# Output of a DFT surrogate for materials that may not exist (not calculations)

Co5PdS8 (F-43m) was studied in ML-DFT-r2SCAN, where its vibrational Helmholtz free energy at 600 K equals -86 meV per atom.
CdCr₄Se₈Zn (F4̄3m) was studied in ML-DFT-r2SCAN, where its vibrational Helmholtz free energy at 600 K equals -151 meV per atom.
Within ML-r²SCAN+rVV10, BaBiCaNa (F4̄3m) is found to have a vibrational Helmholtz free energy at 600 K of -259 meV per atom.
Ag3Ca2PaO6 (C2/m) was studied in ML-DFT-r2SCAN, where its vibrational Helmholtz free energy at 600 K equals -105 meV per atom.
Al₅Am₆Fr₃H₃₀ (C2/c) was studied in ML-DFT-r2SCAN, where its vibrational Helmholtz free energy at 600 K equals 35 meV per atom.
MgSe₃Sr₂ (P3̄m1) was studied in ML-r²SCAN+rVV10, where its vibrational Helmholtz free energy at 600 K equals -188 meV per atom.
Within ML-DFT-r2SCAN, BaGeN2 (Pc) is found to have a vibrational Helmholtz free energy at 600 K of -77 meV per atom.
BaN₂Si (Cmce) was studied in ML-DFT-r2SCAN, where its vibrational Helmholtz free energy at 600 K equals -35 meV per atom.
Within ML-DFT-r2SCAN, Ir₆O (P3̄1c) is found to have a vibrational Helmholtz free energy at 600 K of -149 meV per atom.
Within ML-r²SCAN+rVV10, SSb₂Te₂ (Cmc2₁) is found to have a vibrational Helmholtz free energy at 600 K of -231 meV per atom.
Within ML-r²SCAN+rVV10, As₂F₂GeO₆ (P3̄) is found to have a vibrational Helmholtz free energy at 600 K of -25 meV per atom.
double perovskite LiNd₂O₆Os was studied in ML-DFT-r2SCAN, where its vibrational Helmholtz free energy at 600 K equals -60 meV per atom.
Ba₅Cd₂In₃ (R3m) was studied in ML-DFT-r2SCAN, where its vibrational Helmholtz free energy at 600 K equals -292 meV per atom.
O₄SrTm₂ (P4₁22) was studied in ML-DFT-r2SCAN, where its vibrational Helmholtz free energy at 600 K equals -82 meV per atom.
MgO₃V (I4/mcm) was studied in ML-r²SCAN+U, where its vibrational Helmholtz free energy at 600 K equals -27 meV per atom.
LiO₄PSn (Pnma) was studied in ML-r²SCAN+U, where its vibrational Helmholtz free energy at 600 K equals -32 meV per atom.
CaNiS₆Sn₂ (C2/c) was studied in ML-r²SCAN+U, where its vibrational Helmholtz free energy at 600 K equals -137 meV per atom.
Na2CaSi2O5(TiO3) (P6322) was studied in ML-DFT-r2SCAN, where its vibrational Helmholtz free energy at 600 K equals -30 meV per atom.
FeO₃Sr₂ (Cmmm) was studied in ML-r²SCAN+U, where its vibrational Helmholtz free energy at 600 K equals -96 meV per atom.
Within ML-DFT-r2SCAN, B₂Ba₂ClLaO₆ (P2₁/m) is found to have a vibrational Helmholtz free energy at 600 K of -62 meV per atom.
Within ML-r²SCAN+U, CoNaNiO₄ (C2/m) is found to have a vibrational Helmholtz free energy at 600 K of -11 meV per atom.
AsGaO₃Se (P1) was studied in ML-r²SCAN+rVV10, where its vibrational Helmholtz free energy at 600 K equals -77 meV per atom.
Within ML-DFT-r2SCAN, Na2LaNbO5 (P4/nmm) is found to have a vibrational Helmholtz free energy at 600 K of -81 meV per atom.
Within ML-r²SCAN+rVV10, Tl2Pb2O3 (Cc) is found to have a vibrational Helmholtz free energy at 600 K of -189 meV per atom.
Within ML-r²SCAN+U, BaMgVF6 (P21/c) is found to have a vibrational Helmholtz free energy at 600 K of -96 meV per atom.
Bi₂Ce₂O₇ (Fd3̄m) was studied in ML-DFT-r2SCAN, where its vibrational Helmholtz free energy at 600 K equals -108 meV per atom.
Ag₃Cs₃Dy₆S₄Se₈ (Pm) was studied in ML-r²SCAN+rVV10, where its vibrational Helmholtz free energy at 600 K equals -208 meV per atom.
Within ML-DFT-r2SCAN, AgScTe₃Zn (R3m) is found to have a vibrational Helmholtz free energy at 600 K of -221 meV per atom.
Within ML-DFT-r2SCAN, HPRbS₃ (C2/m) is found to have a vibrational Helmholtz free energy at 600 K of -96 meV per atom.
Within ML-DFT-r2SCAN, BH₅Sr (Pnma) is found to have a vibrational Helmholtz free energy at 600 K of 108 meV per atom.
Within ML-DFT-r2SCAN, Sr3AlPb3Se2O12 (C2/m) is found to have a vibrational Helmholtz free energy at 600 K of -90 meV per atom.
CGdRh₃ (Pm3̄m) was studied in ML-DFT-r2SCAN, where its vibrational Helmholtz free energy at 600 K equals -151 meV per atom.